- melt-quenched amorphous Si–Al–B–La–O–N (20.9 at.% Si, 10.3 at.% Al, 4.6 at.% B, 2.3 at.% La, 50.8 at.% O and 11.2 at.% N): ML-DFT (r2SCAN) (remark: a learned potential made the glass) static dielectric constant 6.80
- melt-quenched amorphous Si–B–Ge–O–N (25.8 at.% Si, 9.2 at.% B, 1.8 at.% Ge, 51.1 at.% O and 12 at.% N): ML-DFT (r2SCAN) (remark: a learned potential made the glass) static dielectric constant 4.40